Tl8TeH16C24S7 (#217) was studied in ML-DFT (r2SCAN), where its effective mass of electrons equals 0.89 m₀.